Rough figures, taken from calculations and perturbed at random

- wurtzite GaN, cadmium–boron complex (CdGa–BGa): approximate HSE Eb for neutral defects (energy cost of separating the pair) 0.4 eV
- hexagonal BN, hydrogen–oxygen complex (H_i–O_N): approximate HSE Eb for O_N (q = +1) + H_i (q = -1) -> (O_N-H_i) (q = 0) (energy cost of separating the pair) 2.33 eV
- quartz (SiO2) (space group P3221), phosphorus–arsenic complex (PSi–AsSi): approximate HSE (remark: the host may rearrange around As_Si–P_Si(-2)) Eb for Fermi level at the conduction band minimum (energy cost of separating the pair) 0.38 eV
- wurtzite AlN (space group P63mc), magnesium–beryllium complex (MgAl–BeAl): approximate HSE Eb for Be_Al (q = 0) + Mg_Al (q = 0) -> (Be_Al-Mg_Al) (q = 0) (energy cost of separating the pair) -0.05 eV
- m-HfO2, sulfur–calcium complex (SO–CaHf): approximate HSE Eb for Ca_Hf (q = -2) + S_O (q = 0) -> (Ca_Hf-S_O) (q = -2) (energy cost of separating the pair) 0.4 eV
- cubic BAs, silicon–carbon complex (SiAs–CAs): approximate HSE Eb for Fermi level in the middle of the gap (energy cost of separating the pair) -0.74 eV
- beta-Ga2O3, silicon–aluminum complex (SiGa–AlGa): approximate HSE Eb for Fermi level at the host's own trapped hole's level (energy cost of separating the pair) -0.32 eV
- monoclinic ZrO2 (space group P21/c), germanium–chlorine complex (GeZr–ClO): approximate HSE Eb for neutral defects (energy cost of separating the pair) 2.24 eV
- ZnGaInO4 (space group P2/m), vacancy–nitrogen complex (VZn–NO), ordered alloy structure: approximate HSE (remark: the host may rearrange around N_O–v_Zn(0); N_O–v_Zn can rearrange into a lower defect; the host may rearrange around v_Zn(0)) Eb for neutral defects (energy cost of separating the pair) 2.37 eV
- c-Si, sodium–platinum complex (Na_i–Pt_Si): approximate HSE Eb for Pt_Si (q = +1) + Na_i (q = +1) -> (Pt_Si-Na_i) (q = +2) (energy cost of separating the pair) -0.5 eV
- HfSiO4 (space group I41/amd), vacancy–lanthanum complex (VO–LaHf): approximate HSE Eb for neutral defects (energy cost of separating the pair) 3.62 eV
- α-Al2O3 (space group R-3c), Si on Al's site next to interstitial H: approximate HSE Eb for Fermi level in the middle of the gap (energy cost of separating the pair) -0.35 eV
- cubic Y2O3 (space group Ia-3), F on O's site next to Ge on Y's site: approximate HSE Eb for F_O (q = +1) + Ge_Y (q = +1) -> (F_O-Ge_Y) (q = +2) (energy cost of separating the pair) 0.57 eV
- HfZrO4 (space group Pc), Sr on Hf's site next to a vacancy of O, an ordered alloy: approximate HSE Eb for neutral defects (energy cost of separating the pair) 6.62 eV
- wurtzite ZnO, sulfur–nitrogen complex (SO–NO): approximate HSE (remark: N_O–S_O(+4) may not be converged; N_O–S_O can rearrange into a lower defect; the host may rearrange around N_O(+3)) Eb for N_O (q = +3) + S_O (q = 0) + h⁺ -> (N_O-S_O) (q = +4) (energy cost of separating the pair) 0.63 eV
- 4H-SiC, hydrogen interstitial neighboring a vanadium-on-silicon substitution: approximate HSE Eb for vanadium_Si (q = 0) + H_i (q = +1) -> (vanadium_Si-H_i) (q = +1) (energy cost of separating the pair) 0.76 eV
- rutile TiO2 (space group P42/mnm), magnesium–aluminum complex (MgTi–AlTi): approximate HSE (remark: sensitive to the host's soft mode) Eb for Fermi level in the middle of the gap (energy cost of separating the pair) -0.12 eV
- zinc-blende GaAs, selenium–selenium complex (SeAs–SeAs): approximate HSE Eb for Se_As (q = +1) + Se_As (q = +1) -> (Se_As-Se_As) (q = +2) (energy cost of separating the pair) -0.44 eV
- beta-Si3N4, hydrogen–hydrogen complex (H_i–H_i): approximate HSE Eb for H_i (q = -1) + H_i (q = +1) -> (H_i-H_i) (q = 0) (energy cost of separating the pair) 3.34 eV
- zinc-blende CdTe, gallium–arsenic complex (GaCd–AsTe): approximate HSE Eb for As_Te (q = -1) + Ga_Cd (q = +1) -> (As_Te-Ga_Cd) (q = 0) (energy cost of separating the pair) 0.68 eV
- zinc-blende ZnS (space group F-43m), vacancy of Zn next to a vacancy of Zn: approximate HSE (remark: v_Zn–v_Zn(0) can rearrange into a lower defect; v_Zn–v_Zn can rearrange into a lower defect) Eb for neutral defects (energy cost of separating the pair) 1.11 eV
- tetragonal GeO2, gallium–fluorine complex (GaGe–FO): approximate HSE Eb for Fermi level in the middle of the gap (energy cost of separating the pair) 0.97 eV
- 2H-MoS2, selenium–rhenium complex (SeS–ReMo): approximate HSE (remark: the donor level of Re_Mo is probably too deep) Eb for Fermi level at the valence band maximum (energy cost of separating the pair) 0 eV
- GaSb-I, tellurium–silicon complex (TeSb–SiSb): approximate HSE Eb for Si_Sb (q = -1) + Te_Sb (q = +1) -> (Si_Sb-Te_Sb) (q = 0) (energy cost of separating the pair) 0 eV
- bixbyite In2O3, hydrogen–nitrogen complex (H_i–N_O): approximate HSE Eb for N_O (q = -1) + H_i (q = +1) -> (N_O-H_i) (q = 0) (energy cost of separating the pair) 1.14 eV